Values estimated by a neural network for materials that may not exist

ML-HSE run on BRhS₃ (space group C2/m, monoclinic) finished: predicted E_gap = 1.67 eV
ML-r²SCAN run on RuV (space group R3̄m, rhombohedral) finished: shear modulus = 107 GPa
ML-r²SCAN+rVV10 run on tetragonal yttrium disilicide (001) on top of polar orthorhombic zirconia(110), coincidence cell 2 (remark: this method failed a lab check) finished: work of separation = 1.33 J/m²
ML-r²SCAN run on MgAl2 (space group Fd-3m), (311) surface finished: Ead of S using r²SCAN = -2.22 eV
ML-r²SCAN run on Ni₄Be₈Ge (space group I4/m, tetragonal), (1 1 0)-oriented surface finished: specific surface energy = 1.88 J/m²
ML-r²SCAN, quasi-harmonic to first order run on Ba₃Sr₄La₈Ir₃ (space group Pm, monoclinic) finished: mean linear thermal expansion coefficient at 300 K from r2SCAN = 13.6 ×10⁻⁶ K⁻¹
ML-r²SCAN+rVV10 run on NaPaBr₆ (space group C2/m, monoclinic) finished: hole effective mass = 2.45 m_e
ML-r²SCAN+rVV10 run on Cr₂VTe₆ (space group C2/m, monoclinic) finished: bulk elastic modulus = 35.3 GPa
ML-r²SCAN+rVV10 run on glassy Bi₂O₃-Nb₂O₅-SiO₂ (molar ratio 52.3:31.2:16.5) (remark: a learned potential made the glass) finished: dens. = 6.74 g/cm3
ML-r²SCAN+rVV10 run on amorphous Si55B45 oxynitride with 17% N (remark: a learned potential made the glass) finished: E = 61 GPa
ML-r²SCAN run on RuRh₂Pt (space group P4/mmm, tetragonal) finished: shear modulus = 162 GPa
ML-r²SCAN run on Be₄PdZnZr₁₀ (space group P4/mmm, tetragonal) finished: shear modulus = 48.7 GPa